the Pd(111)/1L-ZrS₂ contact was studied in ML-r2SCAN+rVV10, where its unrelaxed work of separation equals 1.60 J/m².

cubic Cr (Im3̄m) was studied in ML-r²SCAN, where its mean linear thermal expansion at 300 K equals 11.1 ppm/K.